Calculated results with some random noise added

scandium sesquioxide in #206, interstitial C ($\mathrm{C_{i}}$) diffusion, bixbyite, q=-2
functional: approximate r²SCAN
migration barrier in all three dimensions: 2.05 eV